Surrogate-model predictions

ML-estimated r2SCAN+rVV10 predicts that the K(110)/N-terminated TaN(11$\bar{2}$1) (ε-TaN type) interface (remark: this method has passed no lab check, and failed one on pairs that react) has a work of separation of 1.3 J/m².
ML-estimated r2SCAN+rVV10 gives P6/mmm CoSn(0001) on P-6m2 ZrTe(10-10) a work of separation of 1.3 J/m².
ML-estimated r2SCAN+rVV10 gives LaSb(100) on top of VB(010) a work of separation of 2.2 J/m².
ML-estimated r2SCAN+rVV10 predicts that tetragonal MoO$_{2}$(001) on top of Pd$_{2}$Ge(10$\bar{1}$0) has a work of separation of 1.7 J/m².